Estimates for ideal, clean interfaces

Task: estimate the ML-estimated r2SCAN+rVV10 result for PbBr2 (100) with a Nb2AlC (10-10) overlayer (remark: this method failed a lab check: work of separation).
Answer: separation work 0.85 J m⁻²

Task: estimate the ML-estimated r2SCAN+rVV10 result for HfRu (111) with an Au (111) overlayer.
Answer: separation work 3.48 J m⁻²

Q: What does ML-estimated r2SCAN+rVV10 give for the Be (0001)–TiSi2 (010) (C54 type) interface (remark: this method has passed no lab check, and failed one on pairs that react)?
A: The ideal work of separation (W_sep) is 2.55 J m⁻².

Q: What does ML-estimated r2SCAN+rVV10 give for Ti2N (110) with a Ni2B (110) overlayer?
A: The separation work is 4.97 J m⁻².

Q: What does ML-estimated r2SCAN+rVV10 give for P-3m1 Sb2Te(0001) on P4mm PbTiO3(100) (remark: this method failed a lab check: work of separation)?
A: The separation work is 0.43 J m⁻².

Q: What does ML-estimated r2SCAN+rVV10 give for Sm2O2Te (102) with a Mn2Au (110) overlayer (remark: this method failed a lab check: work of separation)?
A: The separation work is 1.19 J m⁻².

Task: estimate the ML-estimated r2SCAN+rVV10 result for R3m NiS(02-21) on P-6m2 MoP(10-10).
Answer: separation work 1.47 J m⁻²

Q: What does ML-estimated r2SCAN+rVV10 give for HfGe2 (001) with an Y2C (0001) overlayer?
A: The separation work is 2.44 J m⁻².

Q: What does ML-estimated r2SCAN+rVV10 give for RbErO2 (0001) with a Sc2O2S (0001) overlayer?
A: The separation work is 0.3 J m⁻².

Q: What does ML-estimated r2SCAN+rVV10 give for the Ir (111)–TaN (10−10) (tungsten carbide type) interface (remark: this method has passed no lab check, and failed one on pairs that react)?
A: The ideal work of separation (W_sep) is 2.67 J m⁻².

Q: What does ML-estimated r2SCAN+rVV10 give for VN (100) with a MoB2 (10-11) overlayer?
A: The separation work is 2.75 J m⁻².

Q: What does ML-estimated r2SCAN+rVV10 give for Pnnm PtO2(010) on Pnma YScO3(100)?
A: The separation work is 2.01 J m⁻².